Estimated by a model fitted to DFT

According to ML-r²SCAN+rVV10, SrO(100) deposited on SrSiO₃(11-1) has a work of separation W_sep of 0.48 J m⁻².
At the ML-r²SCAN+rVV10 level, Mo₂GaC(0001) deposited on TiIr₃(110) shows a work of separation W_sep of 5.85 J m⁻².
According to ML-r²SCAN+rVV10, P-6m2 MoC(10-10) on Pm-3m TiIr3(110) has a work of separation W_sep of 5.32 J m⁻².
According to ML-r²SCAN+rVV10, Hf₃Si₂(110) deposited on CaMgC₂O₆(10-14) (remark: this method failed a lab check: work of separation) has a work of separation W_sep of 1.19 J m⁻².
According to ML-r²SCAN+rVV10, F-43m AlAs(110) on P3121 BeF2(10-11) has a work of separation W_sep of 0.53 J m⁻².
According to ML-r²SCAN+rVV10, V(110) on YSi(111) (CrB structure) (remark: this method has passed no lab check, and failed one on pairs that react) has a work of separation W_sep of 3.02 J m⁻².
According to ML-r²SCAN+rVV10, Cmce Ga(100) on Cmcm NbB(111) has a work of separation W_sep of 2.9 J m⁻².
According to ML-r²SCAN+rVV10, PrAlO₃(11-20) deposited on AlSb(110) has a work of separation W_sep of 1.21 J m⁻².
According to ML-r²SCAN+rVV10, LiPd(0001) deposited on Mg(10-11) has a work of separation W_sep of 2.88 J m⁻².
At the ML-r²SCAN+rVV10 level, R-3m RbErO2(0001) on P63/mmc BN(0001) shows a work of separation W_sep of 0.19 J m⁻².
At the ML-r²SCAN+rVV10 level, Bi₄Se₃(0001) deposited on KLaS₂(10-11) (remark: this method failed a lab check: work of separation) shows a work of separation W_sep of 0.29 J m⁻².
At the ML-r²SCAN+rVV10 level, Nb₂GaC(0001) deposited on WTe₂(001) shows a work of separation W_sep of 1.88 J m⁻².
At the ML-r²SCAN+rVV10 level, the GeO₂(101) (rutile type)/Pd(111) interface (remark: this method failed a lab check: a work of adhesion's change between two substrates) shows a work of separation W_sep of 1.29 J m⁻².
At the ML-r²SCAN+rVV10 level, FeGa₃(101) deposited on MgCl₂(0001) shows a work of separation W_sep of 0.21 J m⁻².
At the ML-r²SCAN+rVV10 level, Co₂Al₉(001) deposited on V₃S(110) shows a work of separation W_sep of 2.84 J m⁻².
At the ML-r²SCAN+rVV10 level, Co₂Si(100) deposited on In(110) shows a work of separation W_sep of 3 J m⁻².
According to ML-r²SCAN+rVV10, the Ta-ended 211 MAX-type Ta₂AlC(0001)/Au(001) interface (remark: this method has passed no lab check, and failed one on pairs that react) has a work of separation W_sep of 4.15 J m⁻².
According to ML-r²SCAN+rVV10, P-3m1 PdTe2(0001) on P63/mmc PtSn(10-11) has a work of separation W_sep of 1.45 J m⁻².
According to ML-r²SCAN+rVV10, Ge₂As₂Te₅(0001) deposited on CuRhO₂(11-20) has a work of separation W_sep of 1.1 J m⁻².
According to ML-r²SCAN+rVV10, SrPd₂(100) deposited on Mo(110) has a work of separation W_sep of 3.04 J m⁻².
According to ML-r²SCAN+rVV10, C2/m TaAs2(20-1) on F-43m NiMnSb(110) has a work of separation W_sep of 1.97 J m⁻².
At the ML-r²SCAN+rVV10 level, CaBr₂(010) deposited on InSb(100) shows a work of separation W_sep of 0.25 J m⁻².
According to ML-r²SCAN+rVV10, P-6m2 WN(10-12) on Pmmn Cu3Sn(100) has a work of separation W_sep of 3.34 J m⁻².
According to ML-r²SCAN+rVV10, Os(0001) deposited on Ca₄As₂O(101) (remark: this method failed a lab check: work of separation) has a work of separation W_sep of 1.83 J m⁻².
According to ML-r²SCAN+rVV10, Pnma SrHfO3(010) on R3m BaTiO3(11-20) has a work of separation W_sep of 1.47 J m⁻².
At the ML-r²SCAN+rVV10 level, TaB(010) deposited on LiZnN(110) (remark: this method failed a lab check: work of separation) shows a work of separation W_sep of 3.86 J m⁻².
At the ML-r²SCAN+rVV10 level, ScTe(10-10) deposited on Ir(111) shows a work of separation W_sep of 2.11 J m⁻².
According to ML-r²SCAN+rVV10, P63/mcm Y5Si3(10-10) on Pnnm CaCl2(100) (remark: this method failed a lab check: work of separation) has a work of separation W_sep of 0.9 J m⁻².
According to ML-r²SCAN+rVV10, WSi₂(001) deposited on BaSe₃(001) (remark: this method failed a lab check: work of separation) has a work of separation W_sep of 1.42 J m⁻².
At the ML-r²SCAN+rVV10 level, Co₂FeAl(111) deposited on Ti₂N(111) shows a work of separation W_sep of 4.33 J m⁻².
According to ML-r²SCAN+rVV10, RuAl(110) on TiAl-ended Ti3AlC(001) (antiperovskite structure) (remark: this method has passed no lab check, and failed one on pairs that react) has a work of separation W_sep of 3.93 J m⁻².
According to ML-r²SCAN+rVV10, CsCl(110) deposited on KYS₂(10-14) has a work of separation W_sep of 0.39 J m⁻².